Machine-learning estimates, not calculations

We ran ML-r²SCAN+rVV10 on HoRh(110) on a wurtzite CuI(10-10) substrate (remark: this method failed a lab check: work of separation) and found that its work of separation is 1.42 J/m^2.